1. amorphous 39.9Ta₂O₅-23.8BaO-18.2SiO₂-18.2GeO₂ (mol%): ML-DFT-r2SCAN (remark: a learned potential made the glass) zero-frequency dielectric constant 13.7
2. ordered Sr₀.₅Ca₀.₅AgP (I2₁2₁2₁): ML-DFT-r2SCAN (remark: without LO-TO splitting) highest-frequency Γ mode without LO–TO splitting 281 1/cm